Rough figures, taken from calculations and perturbed at random

| Crystal | Space group | System | Method | Remark | Result |
|---|---|---|---|---|---|
| HfZrO4 | Pc | W_Hf-V_O pair, an ordered alloy | approximate HSE06 | some electrons of W_Hf–v_O(-3) may be the host's own | transition level above valence band (-2/-3) 4.33 eV |
| 4H-SiC | - | Be at a site normally held by Si immediately neighbouring Be at a site normally held by Si | approximate HSE06 | Be_Si–Be_Si can rearrange into a lower defect | transition level above valence band (-1/-2) 0.55 eV |